# Surrogate-model predictions (not simulated directly)

monoclinic Zn10Hg5Se5S4O6 (space group P2_1) by ML-r2SCAN+rVV10 → vibrational free energy (298 K) -20 meV/atom
Rb8HF3Cl4 (space group C2/c) by ML-r2SCAN + SOC → valence spin splitting coefficient α 0.0000 eV Å
trigonal KSnVI6 (space group P312) by ML-r2SCAN+U+rVV10 → hole density of states mass 2.54 m_e
triclinic TaNb2Ga3O12 (space group P-1) by ML-r²SCAN → elastic constant (C44) 85.0 GPa
Sc5Rh2Al4 (space group Pbam) by ML-r²SCAN → resistivity times mean free path along worst axis 42.1 ×10⁻¹⁶ Ω m²
monoclinic ordered Rb1.5Na0.5US3 (space group C2/m), T/K = 300 by ML-r2SCAN+rVV10 → lattice thermal conductivity (c) 1.47 W/(m K)
Fe2P-type Co2P by ML-r²SCAN → vibrational free energy (100 K) 45.7 meV/atom
monoclinic Cs6Te2O9 (space group C2/c) by ML-HSE06 → predicted least direct gap with spin-orbit coupling 3.75 eV
monoclinic Ag5In2Al2 (space group C2/m) by ML-r²SCAN → cohesive energy with spin-orbit coupling 2.93 eV/atom
cubic K2AgAsCl6 (space group Fm-3m) by ML-r2SCAN+rVV10 → Young's modulus 35.7 GPa
hexagonal Pd6Zr2As (space group P-62m) by ML-r²SCAN → mean sound speed 2.37 km/s
monoclinic Cd3Te2Se (space group Cc), Sr substituting for Cd (Sr_Cd) by ML-r2SCAN+rVV10 with HSE06 band edges (remark: further charges may be stable) → transition level below conduction band (0/-1) 0.01 eV